Values estimated by a neural network for materials that may not exist (not first-principles results)

We ran ML-DFT (r2SCAN) on an amorphous SiO2/HfO2 stack with an oxide layer whose cations are 75% boron and 25% magnesium (remark: a learned potential made the glass; this method failed a lab check; the HfO2 is largely crystalline) and found that its threshold shift is -0.269 V.

When an amorphous SiO2/HfO2 stack with an oxide layer whose cations are 75% sodium and 25% indium is calculated with ML-DFT (r2SCAN) (remark: a learned potential made the glass; this method failed a lab check; the HfO2 is largely crystalline), the threshold shift is -1.331 V.